Estimates, from a fitted model

Panel (b): Sr<sub>13</sub>Nb<sub>6</sub>O<sub>28</sub>, room-temperature ML-estimated maximum zone-centre phonon frequency 810 cm⁻¹.

We study Sc<sub>2</sub>BP<sub>3</sub>O<sub>12</sub>, whose ML-estimated shear modulus μ is 54 GPa.

In contrast, LiLa<sub>3</sub>Cl<sub>2</sub>O<sub>4</sub> has an ML-estimated band gap of 6.00 eV.

As discussed, the ML-estimated band gap of Cs<sub>2</sub>Mg<sub>3</sub>Te<sub>4</sub> is 3.28 electron-volts.